Machine-learning estimates, not calculations

ML-predicted r²SCAN+rVV10 run on P63mc InN(11-20) on Pnma YCuS2(100) finished: work of separation = 1.06 J/m2
ML-predicted r²SCAN+rVV10 run on Fm-3m LaS(100) on P21/c Pb2O3(10-1) (remark: this method failed a lab check: work of separation) finished: work of separation = 3.91 J/m2
ML-predicted r²SCAN+rVV10 run on tetragonal Ti₄O₅ (101) covered by hexagonal Hf₅Ge₃ (0001) finished: work of separation = 3.38 J/m2
ML-predicted r²SCAN+rVV10 run on perovskite GdGaO₃ (100) covered by triclinic HfZrO₄ (001) [baddeleyite (001)] finished: work of separation = 2.29 J/m2
ML-predicted r²SCAN+rVV10 run on Fm-3m Fe3Al(110) on I4/mmm TiGa3(101) finished: work of separation = 3.33 J/m2
ML-predicted r²SCAN+rVV10 run on Mg (0001) bonded to Si₂N₂O (110) (remark: this method failed its lab check) finished: work of separation = 1.61 J/m2
ML-predicted r²SCAN+rVV10 run on P63/mmc Mo2GaC(0001) on P-1 HfZrO4(001) [baddeleyite (001)] (remark: this method failed a lab check: work of separation) finished: work of separation = 2.44 J/m2
ML-predicted r²SCAN+rVV10 run on P6/mmm LaGa2(10-11) on Cmcm ZrSi2(021) finished: work of separation = 2.01 J/m2
ML-predicted r²SCAN+rVV10 run on rhombohedral LaAlO₃ (011̄2) covered by cubic MgAg (100) (remark: this method failed a lab check: work of separation) finished: work of separation = 1.25 J/m2
ML-predicted r²SCAN+rVV10 run on orthorhombic Y₃TaO₇ (100) covered by γ-Sr₂GeSe₄ (010) finished: work of separation = 1.42 J/m2
ML-predicted r²SCAN+rVV10 run on tetragonal Ni₃P (110) covered by rhombohedral Bi (011̄2) finished: work of separation = 1.51 J/m2
ML-predicted r²SCAN+rVV10 run on P3121 BaZnO2(0001) on P63/mmc K3As(10-10) finished: work of separation = 0.86 J/m2